Machine-learning estimates, not calculations

Q: What does estimated r2SCAN+rVV10 give for cesium sulfide (100) on GeAsSe(001)?
A: The work of interfacial separation is 0.3 J m-2.

Task: estimate the estimated r2SCAN+rVV10 result for LaMg(111) on tetragonal molybdenum dioxide (100).
Answer: work of interfacial separation 3.5 J m-2

Q: What does estimated r2SCAN+rVV10 give for thallium(0001) on LaMg(100)?
A: The work of interfacial separation is 1.7 J m-2.

Task: estimate the estimated r2SCAN+rVV10 result for Pm-3m ThTe(110) on Fm-3m CdF2(110) (remark: this method failed a lab check: work of separation).
Answer: work of interfacial separation 2 J m-2

Task: estimate the estimated r2SCAN+rVV10 result for cobalt monosilicide (110) on potassium aurate (010) (remark: this method failed a lab check: work of separation).
Answer: work of interfacial separation 0.4 J m-2

Q: What does estimated r2SCAN+rVV10 give for YbHg(100) on chromium tetraboride (101)?
A: The work of interfacial separation is 2.7 J m-2.

Q: What does estimated r2SCAN+rVV10 give for dimolybdenum nitride (001) on cubic lanthanum(100)?
A: The work of interfacial separation is 2.5 J m-2.

Task: estimate the estimated r2SCAN+rVV10 result for gadolinium antimonide (100) on Mo₃Ge(100).
Answer: work of interfacial separation 2.7 J m-2

Task: estimate the estimated r2SCAN+rVV10 result for tantalum disulfide (0001) on silver molybdate (111) (remark: this method failed a lab check: work of separation).
Answer: work of interfacial separation 0.4 J m-2

Q: What does estimated r2SCAN+rVV10 give for CoAl(110) on ReB2(11−20) (rhenium diboride structure) (remark: this method has passed no lab check, and failed one on pairs that react)?
A: The work of separation (WoS) is 4.5 J m-2.

Q: What does estimated r2SCAN+rVV10 give for BiAlO₃(112̄0) on bismuth triiodide (011̄2)?
A: The work of interfacial separation is 0.6 J m-2.

Q: What does estimated r2SCAN+rVV10 give for a titanium aluminide (101) coating on nickel monosilicide (210) (remark: this method has passed no lab check, and failed one on pairs that react)?
A: The work of separation (WoS) is 3.3 J m-2.

Task: estimate the estimated r2SCAN+rVV10 result for P63/mmc Hf(10-10) on P4/mmm MnPd(110).
Answer: work of interfacial separation 3.8 J m-2

Task: estimate the estimated r2SCAN+rVV10 result for P63/mmc Mg(0001) on Fm-3m Co(111).
Answer: work of interfacial separation 2.7 J m-2

Q: What does estimated r2SCAN+rVV10 give for HoTl(110) on NaTmS₂(101̄4) (remark: this method failed a lab check: work of separation)?
A: The work of interfacial separation is 1.3 J m-2.

Q: What does estimated r2SCAN+rVV10 give for NdGa₂(0001) on zirconium disilicide (010)?
A: The work of interfacial separation is 3.2 J m-2.